Rough figures, taken from calculations and perturbed at random.

The approximate r2SCAN meta-GGA result for the peak energy of the highest guest-atom jump of Al-vacancy-assisted migration of Al-site Zn in zinc blende aluminum arsenide (net charge -4) (remark: The guest and the vacancy have formal charges of one sign, so they may repel, and be kept together only by the definition) is about 2.2 eV.
The conduction band lineup (GaAs₀.₆₂₅P₀.₃₇₅ measured from In₀.₈₁₂₅Al₀.₁₈₇₅P) obtained with approximate HSE06+SOC for the In₀.₈₁₂₅Al₀.₁₈₇₅P/GaAs₀.₆₂₅P₀.₃₇₅ heterojunction, strained to AlAs (001) is about 0.08 eV.
[approximate r2SCAN meta-GGA] The E_form(vacancy) for Ag migration by the vacancy mechanism in Al (Fm-3m, fcc, on Al's site, paired with a vacancy of Al) is 0.9 eV.
For diffusion of interstitial Ni in zinc blende ZnS (singly positive, unpaired electrons: 1) (remark: The lowest form's or the saddle's largest moves, in the smaller cell and then in HSE06, add up to over 0.8 Å, so HSE06's value is less sure), the approximate r2SCAN meta-GGA energy barrier for three-dimensional migration is 0.3 eV.
Going by approximate r2SCAN+rVV10 with HSE06 band edges, the conduction band lineup (BiTeBr measured from PbI₂) for BiTeBr/PbI₂ bilayer should be about -1.1 eV.
The entry for crystalline CrNi on amorphous ZrO2 (remark: a learned potential made the glass) records the approximate r2SCAN meta-GGA rigid work of separation as about 3.3 J/m^2.
The short answer is that the approximate r2SCAN meta-GGA E(0/-1) - E_VBM for a Mn–F defect pair (Mn_Ga–Fᵢ) in wurtzite gallium nitride (remark: Mn_Ga–F_i can rearrange into a lower defect) is about 1.78 eV.
Next is a C–Cu defect pair (C_Si–Cuᵢ) in α-quartz silica (remark: C_Si–Cu_i can rearrange into a lower defect), where approximate HSE06 hybrid DFT puts the binding energy of the complex (neutral defects, energy cost of separating the pair) at about 1.2 eV.
For HgI2 on Mo0.75W0.25S2, the conduction band lineup (HgI₂ measured from Mo₀.₇₅W₀.₂₅S₂) at the approximate r2SCAN+rVV10 with HSE06 band edges level of theory is 0.53 eV.
